Approximate values from a learned model for known or invented materials:

ML-DFT-r2SCAN predicts that Mg₂Ga₉GeMo₁₂Pd₃C₆ (space group P3̄m1) has a width of hyperbolic range of 0.000 eV.
ML-DFT-r2SCAN gives Li2OGa8 (space group Pm) a width of hyperbolic range of 0.027 eV.
ML-DFT-r2SCAN gives Zr₄TaSiAs₂ (space group I4/mcm) a width of hyperbolic range of 0.000 eV.
ML-DFT-r2SCAN predicts that Nb₃PSe₃ (space group Amm2) has a width of hyperbolic range of 0.000 eV.
ML-DFT-r2SCAN gives Nb2OsAu11 (space group P21/c) a width of hyperbolic range of 0.000 eV.
ML-DFT-r2SCAN gives SrYZr4Ga2 (space group P-6m2) a width of hyperbolic range of 0.000 eV.
ML-DFT-r2SCAN gives ZnFeNi2Ir2 (space group Imm2) a width of hyperbolic range of 0.000 eV.
ML-DFT-r2SCAN predicts that La₂Ni₃PtSb₄ (space group P4̄m2) has a width of hyperbolic range of 0.000 eV.
ML-DFT-r2SCAN predicts that Zr2CrN (space group P63/mmc) has a width of hyperbolic range of 0.000 eV.
ML-r2SCAN+rVV10 gives Sr₃Ag₂Bi₂ (space group C2/m) a width of hyperbolic range of 0.311 eV.
ML-DFT-r2SCAN gives La₂Cr₁₂Pt (space group P6̄m2) a width of hyperbolic range of 0.000 eV.
ML-DFT-r2SCAN gives SrSi₃Cu₉ (space group C2/m) a width of hyperbolic range of 0.000 eV.
ML-DFT-r2SCAN predicts that MgLa₃Pt₄ (space group P4/mmm) has a width of hyperbolic range of 0.000 eV.
ML-r2SCAN+rVV10 predicts that CaAuGa₂ (space group Cmcm) has a width of hyperbolic range of 0.000 eV.
ML-DFT-r2SCAN gives Sc15FeCo3Ni3 (space group I4/mmm) a width of hyperbolic range of 0.000 eV.
ML-DFT-r2SCAN predicts that Cs₂HfPdIn₄ (space group Amm2) has a width of hyperbolic range of 0.000 eV.
ML-DFT-r2SCAN predicts that Pt₅AgGe (space group P4/mmm) has a width of hyperbolic range of 0.000 eV.
ML-DFT-r2SCAN gives YScRh2 (space group P4/mmm) a width of hyperbolic range of 0.000 eV.
ML-DFT-r2SCAN gives Y₃In₁₁ (space group Immm) a width of hyperbolic range of 0.000 eV.
ML-DFT-r2SCAN gives Tb₂InC₂ (space group P3̄) a width of hyperbolic range of 0.000 eV.
ML-DFT-r2SCAN gives Mg₂Pd₅Pt₄ (space group Pmmm) a width of hyperbolic range of 0.000 eV.
ML-DFT-r2SCAN gives CaNi₂Ag₉ (space group P6/mmm) a width of hyperbolic range of 0.000 eV.
ML-DFT-r2SCAN predicts that Hf₁₄WRu (space group Cmmm) has a width of hyperbolic range of 0.000 eV.
ML-DFT-r2SCAN gives Zn₄In₂Ga₃ (space group C2/m) a width of hyperbolic range of 0.000 eV.
ML-DFT-r2SCAN predicts that CoAg₄GeW₂ (space group P3m1) has a width of hyperbolic range of 0.000 eV.
ML-DFT-r2SCAN gives MoPd₂Al₃ (space group Pmc2₁) a width of hyperbolic range of 0.000 eV.
ML-DFT-r2SCAN gives Ba₂In₃Ga₃Ag₃ (space group P4̄m2) a width of hyperbolic range of 0.000 eV.
ML-r2SCAN+rVV10 predicts that Bi₆PdP₂Se₃ (space group C2/m) has a width of hyperbolic range of 0.000 eV.
ML-DFT-r2SCAN gives In₃TaPt₁₂ (space group P4/mmm) a width of hyperbolic range of 0.000 eV.
ML-DFT-r2SCAN predicts that BiMgZr₂ (space group P4mm) has a width of hyperbolic range of 0.000 eV.
ML-DFT-r2SCAN predicts that KYPd3 (space group Cmcm) has a width of hyperbolic range of 0.000 eV.
ML-DFT-r2SCAN predicts that LaInAg₄Pt₂Au₃ (space group Immm) has a width of hyperbolic range of 0.000 eV.